A fitted model's guesses for materials that may not exist (not first-principles results):

rutile-type ZnF2(110)–Ce(001) interface / ML-r2SCAN+rVV10 with HSE06 band edges / electron barrier: 0.7 eV
rhombohedral SnY3(CuO3)4 [R32] / ML-r²SCAN (remark: without LO-TO splitting) / top optical phonon: 659 cm⁻¹
cubic BeRh2Se4 [Fd-3m], beryllium interstitial (Be(i)) / ML-r2SCAN with HSE06 band edges (remark: further charges may be stable) / transition level above valence band (+1/0): 1.0 eV
monoclinic CaCoTeO6 [C2] / ML-HSE06 / estimated band gap: 3.0 eV
CdSnBi2O6 [C2/c], (010) surface, from the bulk band edges / ML-HSE06 / ionization potential: 6.6 eV
rhombohedral Rb3NaNp3S8 [R-3m] / ML-r2SCAN+rVV10 / shear modulus: 19 GPa
cubic Mg6Cu16Si7 [Fm-3m] / ML-PBEsol / estimated band gap: 0.0 eV
amorphous Ta88Bi12 oxide / ML-r2SCAN+rVV10 (remark: a learned potential made the glass) / Young's modulus: 86 GPa
Mo/AlAs(001) / ML-r²SCAN / interface energy: 1.6 J/m²
trigonal SiNp2O6 [P-31m] / ML-PBEsol / estimated band gap: 0.1 eV
tetragonal K4SiSnF12 [I-4m2] / ML-r²SCAN / static permittivity: 5.7
tetragonal Ta14BeAl22Co2 [P4/mmm] / ML-r²SCAN / energy of formation: -0.3 eV per atom
Zn2BeTe3 [Cc], temperature: 300 / ML-r²SCAN / mean lattice thermal conductivity with one isotope of each element at 300 K by the Boltzmann equation in r2SCAN: 15 W/(m K)
Li/ZnO(0001) / ML-r²SCAN / interface energy: -6.7 J/m²
C3H12GaP [P21/m], interstitial H / ML-DD-RSH-CAM (remark: further charges may be stable) / transition level above valence band (+1/0): 5.1 eV
orthorhombic Sr3La2Sn3S12 [Pmc21] / ML-HSE06 with spin-orbit coupling where it matters / mean electron mass: 0.3 electron masses
hexagonal Ti2VGaFeRh [P-6m2] / ML-r²SCAN / estimated band gap: 0.0 eV
tetragonal MgZr2Zn9PtAu24 [P4mm] / ML-r²SCAN / estimated band gap: 0.0 eV
Er3Si5/CdTe(001) / ML-r²SCAN / interface energy: 0.0 J/m²
RbSb3O8 [P-3] / ML-HSE06 / estimated band gap: 3.8 eV
rhombohedral Sr2Mg3Ga [R-3m] / ML-r²SCAN / shear modulus: 21 GPa
tetragonal LaMn2O4 [I41/a] / ML-r²SCAN / shear modulus: 45 GPa
La3YMg8Al8 [I4/mmm] / ML-r²SCAN / plasma frequency: 2.9 eV
tetragonal MgV2O4 [I41/amd] / ML-r²SCAN / estimated band gap: 0.5 eV